Machine-learning estimates for real and hypothetical materials (not first-principles results):

## cubic Si (silicon) (space group #227), substitutional P dopant (PSi)
ML-r²SCAN results
remark: further charges may be stable
(+1/0) donor level above the valence band: 1.08 eV

## monoclinic Sc6Se2Sb3 (131) (space group #12)
ML-r²SCAN results
work function: 3.46 eV

## Fm-3m HgF2(110) on I41/amd TiO2(112)
ML-r2SCAN+rVV10 with HSE06 band edges results
valence band offset ΔEv (positive if lower in the substrate): -0.86 eV

## CoNiTaO5 (space group Amm2)
ML-r2SCAN+rVV10 results
formation energy: -1.98 eV/atom

## tetragonal Al2BaGe (space group #99)
ML-r²SCAN results
shear modulus G: 34.9 GPa

## tetragonal Pt5YTe (001) (space group #123)
ML-BEEF-vdW, on RPBE's structures results
ΔE_CO* (BEEF-vdW): -1.17 eV

## Ca2Si4Ni2AgPd2Au3 (space group R-3m)
ML-r²SCAN results
plasma energy: 5.08 eV

## cubic RhSbSe (space group #198), I replacing Se (ISe)
ML-HSE results
remark: further charges may be stable
(+1/0) donor level above the valence band: 1.16 eV

## LaMgAs2Cu2 (space group P-3m1)
ML-r²SCAN results
estimated bandgap: 0.00 eV

## trigonal In3YN4 (0001) (space group #164)
an ML model of the study of adsorption in HSE06 (starting from r2SCAN's structures) results
energy of hydrogen adsorption with the Heyd–Scuseria–Ernzerhof (HSE06) functional: -0.89 eV

## rhombohedral Ti8Pb3Ca5O24 (space group #146)
ML-r²SCAN results
K0: 129 GPa

## Y2Cu8Al (space group C2/m)
ML-r²SCAN results
shear modulus G: 35.2 GPa